Surrogate-model predictions

The potassium-phosphorus pair (K_i–P_O) in monoclinic HfO2 was studied in surrogate DFT-HSE06 (remark: shallow levels aren't counted), where its charge-state transition level (4+/6+) referenced to the VBM equals 1.72 eV.